Machine-learning estimates, not calculations

Within ML-predicted r2SCAN+rVV10, PdSi(011) on a Ni2Ge(100) substrate is found to have a separation work of 2.5 J/m².
NiAl(110) on a W5Si3(110) substrate was studied in ML-predicted r2SCAN+rVV10, where its separation work equals 3.7 J/m².
Fm-3m CaF2(111) on I41/amd LuPO4(100) was studied in ML-predicted r2SCAN+rVV10, where its separation work equals 1.1 J/m².
Within ML-predicted r2SCAN+rVV10, Nb3Pt(111) on a SrZn2P2(0001) substrate (remark: this method failed a lab check: work of separation) is found to have a separation work of 3 J/m².
Al(100) on a TiSb2(110) substrate was studied in ML-predicted r2SCAN+rVV10, where its separation work equals 1.8 J/m².
LiTl(110) on a Si2CN4(100) substrate was studied in ML-predicted r2SCAN+rVV10 (remark: this method failed a lab check: work of separation), where its separation work equals 1.3 J/m².
Cu2ZnGeTe4(001) on a ZnSe2(100) substrate was studied in ML-predicted r2SCAN+rVV10, where its separation work equals 0.6 J/m².
Pm-3m LuMg(110) on R-3c LaAlO3(11-20) was studied in ML-predicted r2SCAN+rVV10 (remark: this method failed a lab check: work of separation), where its separation work equals 2.5 J/m².